compound; symmetry; case; theory; remark; acceptor ionization energy (0/1-) [eV]
InS; P1; V_S; ML-r2SCAN+rVV10 with HSE06 band edges; further charges may be stable; 1.63
Na3Ag3W2O6F6; R-3; Ta_W; ML-r2SCAN with HSE06 band edges; further charges may be stable; 1.22